# Machine-learning estimates for known or invented materials (not simulated directly)

[ML-r2SCAN meta-GGA] RbLaTa2O7 (P4122), (110) surface: E_vac − E_VBM = 5.36 eV
[ML-r2SCAN meta-GGA] Zr4Ti2GeIrO16 (F-43m): electronic dielectric constant = 6.31
[ML-HSE06 hybrid DFT] CdLa4P4Se (P21): predicted VBM–CBM gap = 0.73 eV
[ML-r2SCAN meta-GGA] AsNNi2Sr(001) (Fmmm): WF = 2.18 eV
[ML-r2SCAN meta-GGA] Hf12Pt12Sn2Zn3 (P4/mmm): predicted VBM–CBM gap = 0.00 eV
[ML-HSE06 on a learned potential's paths] Cs2HfSc4S9 (P63/mmc), Sc migration by the vacancy mechanism, charge: 3, path: the easiest: migration energy ΔE_m = 1.41 eV
[ML-HSE06 hybrid DFT] BiFeO5Pb (Pna21): predicted VBM–CBM gap = 2.31 eV
[ML-r2SCAN meta-GGA] Ga12Pd6TaV16 (P4/mnc): G-modulus = 72 GPa
[ML-r2SCAN+rVV10] amorphous Si-P-Ge (29 at.% P and 13 at.% Ge, balance Si) (remark: a learned potential made the glass): modulus of elasticity = 85 GPa
[ML-r2SCAN+rVV10 with HSE06 band edges] 1L-GeS on a Co(10-10) electrode (remark: this method failed a lab check): electron barrier height = 0.84 eV
[ML-r2SCAN meta-GGA] AlCl3 (Cmcm): effective mass of electrons = 0.78 mₑ
[ML-r2SCAN meta-GGA] In4Mn3Ni21Pd32 (P4/mmm): G-modulus = 66 GPa